Surrogate-model predictions for materials that may not exist

- single-layer SnSe2 in contact with Cd(10-10): ML-r2SCAN+rVV10 with HSE06 band edges (remark: this method failed a lab check) n-type Schottky barrier 0.03 eV
- NaK18N18(N3) (Pm): ML-r2SCAN+rVV10 predicted electronic band gap 0.00 eV
- Cs2Cu2HfTe4(101) surface (C222): an ML model of the study of adsorption in HSE06+D4 (starting from r2SCAN+rVV10's structures) adsorption energy of sulfur from HSE06 with the D4 dispersion correction -0.64 eV
- amorphous 44.9Sc2O3·34.8SiO2·20.3SrO: ML-r²SCAN (remark: a learned potential made the glass) E_form -3.44 eV/atom
- Y0.5Bi0.5Al0.5Lu0.5O3/AgNbO3 on SrTiO3(001): an ML model of a dielectric-dependent hybrid with spin–orbit coupling (remark: this method failed a lab check) valence band step from AgNbO3 to Y0.5Bi0.5Al0.5Lu0.5O3 0.26 eV
- BaNiCr2O8 (R3): ML-r2SCAN+U B0 55 GPa
- molybdenum sulfide selenide (P-6m2), F_Se defect, defect formation energy minimized over growth conditions: ML-r2SCAN+rVV10 with HSE06 band edges (remark: further charges may be stable) formation energy (EF = Eg/2) 0.91 eV
- Mg4PtO6 (P1), at 300 kelvin: ML-r²SCAN κL (isotopically pure) 8.0 W/m-K
- amorphous 61.3In2O3·38.7MgO: ML-r2SCAN+rVV10 (remark: a learned potential made the glass) E_form -1.98 eV/atom
- TiAl(101)/Nb-terminated Nb2AlC(0001) (211 MAX structure) interface: ML-r2SCAN+rVV10 (remark: this method failed a lab check) W_sep 4.37 J/m²
- a-SiO2/a-HfO2 interface with Sn–Ho oxide interlayer (cation ratio 75:25): ML-r²SCAN (remark: a learned potential made the glass; this method failed a lab check; the HfO2 is largely crystalline) ΔVt -0.090 V
- palmierite-type Sr3V2O8(0001)/cubic Si(100) heterojunction, fit 2: ML-r2SCAN+rVV10 with HSE06 band edges valence band step from Si to Sr3V2O8 -3.42 eV
- Mo2N contact on H-terminated diamond(111): ML-r²SCAN interfacial energy γ 1.03 J/m²
- Sr5Si2P6 (C2/m), Li_Sr defect: ML-HSE (remark: further charges may be stable) acceptor ionization energy (0/-) 0.21 eV
- InGa2Se4 (Cc): ML-r²SCAN shear elastic modulus 15.3 GPa
- Ca6Co6Ni3Pd4(11-20) surface (P-6m2): ML-r²SCAN work function φ 3.07 eV